# Values estimated by a neural network for real and hypothetical materials (not first-principles results)

Calculations on Ca1 P10 Pd12 Sr3 (P4₂22) with ML-r2SCAN meta-GGA yield a plasma frequency of 3.23 eV. With ML-r2SCAN, from the Fermi surface, we obtain for Cu5 La4 Pd2 (P2/m) a mean plasma frequency of 3.27 eV. Calculations on TmMn4Al8 (I4/mmm) with ML-r2SCAN meta-GGA yield a plasma frequency of 2.74 eV. Calculations on Mg10 Ni9 Rh3 Zn2 (Immm) with ML-r2SCAN meta-GGA yield a plasma frequency of 3.69 eV. Calculations on Cu1 Ga1 Pt1 Rh1 (F4̄3m) with ML-r2SCAN meta-GGA yield a plasma frequency of 5.38 eV. Calculations on Sc4RhLa2Ag (R-3m) with ML-r2SCAN meta-GGA yield a plasma frequency of 2.60 eV. Calculations on As4 Ba2 Cr1 Se3 (P4̄m2) with ML-r2SCAN meta-GGA yield a plasma frequency of 3.29 eV. Calculations on Al16 Ga8 La8 Sm1 Y7 (P3̄m1) with ML-r2SCAN meta-GGA yield a plasma frequency of 2.16 eV.